Surrogate-model predictions

When Cr in interstitial configuration [0] in HfO2 (monoclinic) is calculated with estimated HSE06, the long-range migration barrier is 2.61 eV.